Machine-learning estimates, not calculations

Formula	Functional	Remark	W_sep [J/m^2]
Sn(100)/anti-CdI2-type Nb2C(01−12) interface	surrogate r2SCAN+rVV10	this method has passed no lab check, and failed one on pairs that react	2.5
SrO(100) (Fm-3m) deposited on B6O(01-12) (R-3m)	surrogate r2SCAN+rVV10	-	1.6
CdBr2(0001) (P6_3mc) [4H polytype] deposited on CuGaSe2(101) (I-42d)	surrogate r2SCAN+rVV10	-	0.2
CuGaSe2(110) (I-42d) deposited on BiAlO3(11-20) (R3c)	surrogate r2SCAN+rVV10	-	1.2
LiNbO2(0001) (P6_3/mmc) deposited on Ag2SO4(001) (Fddd)	surrogate r2SCAN+rVV10	-	1.1
Fd-3m TiW(111) [bcc (111)] on Pm-3m Fe4N(100)	surrogate r2SCAN+rVV10	-	5.2
PrMg(100) (Pm-3m) deposited on Na(100) (Im-3m)	surrogate r2SCAN+rVV10	-	0.7
Ir3Si4(100) (Pnma) deposited on SrMg2Bi2(10-11) (P-3m1)	surrogate r2SCAN+rVV10	this method failed a lab check: work of separation	1.2
CoB(001) (Pnma) deposited on CaCl2(010) (Pnnm)	surrogate r2SCAN+rVV10	this method failed a lab check: work of separation	0.6
V3B4(001) (Immm) deposited on Ag(100) (Fm-3m)	surrogate r2SCAN+rVV10	-	3.6
La(001)/MnP-type PtSi(011) interface	surrogate r2SCAN+rVV10	this method has passed no lab check, and failed one on pairs that react	3.1
NiB(110) (Cmcm) deposited on Si(100) (Fd-3m)	surrogate r2SCAN+rVV10	this method failed a lab check: work of separation	3.4
Ta2GaC(0001) (P6_3/mmc) deposited on Ba2NF(01-12) (R-3m)	surrogate r2SCAN+rVV10	this method failed a lab check: work of separation	0.9
Ca2Sn(001) (Pnma) deposited on SnS(100) (Pnma)	surrogate r2SCAN+rVV10	-	0.8
AgCuS(010) (Cmcm) deposited on CaF2(110) (Fm-3m)	surrogate r2SCAN+rVV10	-	0.3
Sr(10-10) (P6_3/mmc) deposited on YPtSb(110) (F-43m)	surrogate r2SCAN+rVV10	this method failed a lab check: work of separation	1.8
TbAsO4(100) (I4_1/amd) deposited on Ba2ZnAs2(010) (Ibam)	surrogate r2SCAN+rVV10	-	0.8
Mo2C(101) (Pbcn) deposited on Gd2BiO2(101) (I4/mmm)	surrogate r2SCAN+rVV10	-	2.4
K(110)/Li-terminated γ-LiAlO2-type LiAlO2(101) interface	surrogate r2SCAN+rVV10	this method failed a lab check: a work of adhesion's change between two substrates	0.4
HoTe(100) (Fm-3m) deposited on CuSe2(101) (Pnnm)	surrogate r2SCAN+rVV10	-	1.4
Pd3Te2(110) (Cmcm) deposited on HfO2(10-1) (P2_1/c)	surrogate r2SCAN+rVV10	this method failed a lab check: work of separation	0.7
Pm-3m Ni3Si(100) on P-4m2 Ga2AsP(001) [zincblende (100)]	surrogate r2SCAN+rVV10	this method failed a lab check: work of separation	3.3
Fm-3m NdSb(100) on P4/nmm LaSF(001)	surrogate r2SCAN+rVV10	this method failed a lab check: work of separation	0.6
Mn5Ge3(10-10) (P6_3/mcm) deposited on ErMg(100) (Pm-3m)	surrogate r2SCAN+rVV10	-	2.7
Sr2NBr(10-14) (R-3m) deposited on Sr2Sn(001) (Pnma)	surrogate r2SCAN+rVV10	-	0.7
ScB2(10-11) (P6/mmm) deposited on Pd2Ge(11-21) (P-62m)	surrogate r2SCAN+rVV10	-	2.7
Fm-3m Co2MnGa(100) on I-42m Cu2CdSnTe4(001)	surrogate r2SCAN+rVV10	this method failed a lab check: work of separation	2.1
HfW2(110) (Fd-3m) deposited on Hf5Te4(100) (I4/m)	surrogate r2SCAN+rVV10	-	2.2
Hf(0001) (P6_3/mmc) deposited on TiRu(100) (Pm-3m)	surrogate r2SCAN+rVV10	-	5.4
NiSi(011) (Pnma) deposited on Mn2Au(103) (I4/mmm)	surrogate r2SCAN+rVV10	-	2.8
Fm-3m HoTe(100) on Pm-3n Nb3Pt(110)	surrogate r2SCAN+rVV10	-	2.4
CuInSe2(110) (I-42d) deposited on InSe(0001) (P6_3/mmc)	surrogate r2SCAN+rVV10	-	0.2